Estimated by a model fitted to DFT

[ML-predicted r2SCAN] garnet Y3Al5O12, interstitial Zr atoms carrying total charge +2: long-range migration barrier = 1.3 eV
[ML-predicted r2SCAN] GeO2 (space group P3121), interstitial S atoms with charge -2, α-quartz: migration barrier = 0.51 eV
[surrogate r2SCAN] Y2O3, S on the O site paired with a O vacancy in charge state +2, bixbyite: rate-limiting migration barrier = 1.88 eV
[ML-predicted r2SCAN] SiC, C-site Sc with an adjacent C vacancy in the +3 charge state, 4H: rate-limiting migration barrier = 4.97 eV